Estimated by a model fitted to DFT

1. PrCuS2(001) (P21/c) on top of Li3Sb(110) (Fm-3m): ML-estimated r2SCAN+rVV10 interfacial work of separation 0.83 J m⁻²
2. Rh(100) (Fm-3m) on top of ZnAl2O4(100) (Fd-3m): ML-estimated r2SCAN+rVV10 (remark: this method failed a lab check: work of separation) interfacial work of separation 1.83 J m⁻²
3. NiAl(110) on Si-terminated Mo5Si3(110) (W5Si3 type): ML-estimated r2SCAN+rVV10 (remark: this method has passed no lab check, and failed one on pairs that react) interfacial work of separation 2.85 J m⁻²
4. P3121 IrGe4(0001) on F-43m GaN(100): ML-estimated r2SCAN+rVV10 (remark: this method failed a lab check: work of separation) interfacial work of separation 3.21 J m⁻²
5. TiAl3(001) (I4/mmm) on top of RbGeI3(110) (Pm-3m): ML-estimated r2SCAN+rVV10 (remark: this method failed a lab check: work of separation) interfacial work of separation 1.17 J m⁻²
6. Pmc21 InGaN2(010) [wurtzite (10-10)] on P42/mnm TiO2(100): ML-estimated r2SCAN+rVV10 interfacial work of separation 1.35 J m⁻²
7. V3Si(100) (Pm-3n) on top of BaNiO3(11-20) (P63/mmc): ML-estimated r2SCAN+rVV10 (remark: this method failed a lab check: work of separation) interfacial work of separation 4.47 J m⁻²
8. NbAs(001) (I41md) on top of LiZnP(110) (F-43m): ML-estimated r2SCAN+rVV10 (remark: this method failed a lab check: work of separation) interfacial work of separation 2.67 J m⁻²
9. PtSi(100) (Pnma) on top of CaHI(001) (P4/nmm): ML-estimated r2SCAN+rVV10 (remark: this method failed a lab check: work of separation) interfacial work of separation 0.27 J m⁻²
10. MgAg(111) (Pm-3m) on top of CaS(100) (Fm-3m): ML-estimated r2SCAN+rVV10 (remark: this method failed a lab check: work of separation) interfacial work of separation 0.84 J m⁻²
11. SiO2(001) (P41212) on top of NaHF2(01-12) (R-3m): ML-estimated r2SCAN+rVV10 interfacial work of separation 1.48 J m⁻²
12. AlF3(01-12) (R-3c) on top of MgCN2(01-12) (R-3m): ML-estimated r2SCAN+rVV10 interfacial work of separation 0.86 J m⁻²